Surrogate-model predictions

compound  theory  remark  result
Nb(110) [Im-3m] on top of Ba3In2O6(001) [I4/mmm]  ML-estimated r²SCAN+rVV10  this method failed a lab check: work of separation  separation work 1.65 J m-2
LaCrO3(001) [Pnma] on top of GaAs(110) [F-43m]  ML-estimated r²SCAN+rVV10  -  separation work 1.59 J m-2
P63/mcm Sc5Si3(10-10) on P4132 Ta3Al2C(110)  ML-estimated r²SCAN+rVV10  -  separation work 3.1 J m-2
Ba2PbO4(110) [I4/mmm] on top of GeTe(11-20) [R3m]  ML-estimated r²SCAN+rVV10  -  separation work 0.84 J m-2
Ta(110) in contact with N-terminated tungsten carbide-structured TaN(0001)  ML-estimated r²SCAN+rVV10  this method has passed no lab check, and failed one on pairs that react  ideal work of separation (W_sep) 6.57 J m-2
MoP(10-11) [P-6m2] on top of TiAl(101) [P4/mmm]  ML-estimated r²SCAN+rVV10  -  separation work 3.93 J m-2
Pnma SnS(100) on P63/mmc MgMoN2(10-12)  ML-estimated r²SCAN+rVV10  -  separation work 0.64 J m-2
LuIr2(111) [Fd-3m] on top of Te(10-10) [P3121]  ML-estimated r²SCAN+rVV10  this method failed a lab check: work of separation  separation work 2.65 J m-2
TiC(100) [Fm-3m] on top of HfS2(0001) [P-3m1]  ML-estimated r²SCAN+rVV10  this method failed a lab check: work of separation  separation work 0.57 J m-2
Ca(001) on YF3(010) (β-YF3 structure)  ML-estimated r²SCAN+rVV10  this method failed a lab check: a work of adhesion's change between two substrates  ideal work of separation (W_sep) 0.73 J m-2
Al(111) in contact with β-gallia-structured Ga2O3(010)  ML-estimated r²SCAN+rVV10  this method failed a lab check: a work of adhesion's change between two substrates  ideal work of separation (W_sep) 2.19 J m-2
ScAl3(111) [Pm-3m] on top of AlInP2(100) [P-4m2] [zincblende (110)]  ML-estimated r²SCAN+rVV10  this method failed a lab check: work of separation  separation work 1.49 J m-2
Ta(110) [Im-3m] on top of Ga2Te5(100) [I4/m]  ML-estimated r²SCAN+rVV10  this method failed a lab check: work of separation  separation work 2.38 J m-2
ScRh3(111) [Pm-3m] on top of WC(10-10) [P-6m2]  ML-estimated r²SCAN+rVV10  -  separation work 4.8 J m-2
Bi(0001) in contact with Ti-terminated Ti2GaC(0001)  ML-estimated r²SCAN+rVV10  this method has passed no lab check, and failed one on pairs that react  ideal work of separation (W_sep) 2.2 J m-2
Ia-3 Mg3P2(110) on F-43m TaRuSb(110)  ML-estimated r²SCAN+rVV10  -  separation work 2.13 J m-2